Compound & Space group & Method & Remark & κph,min [W/m·K] \\
\hline
Zr3Mn8Ca & R3m & ML-r2SCAN & probably metallic, and in good metals electrons carry most of the heat & 0.93 \\
MgCo6As2Sb2 & Amm2 & ML-r2SCAN & probably metallic, and in good metals electrons carry most of the heat & 1.01 \\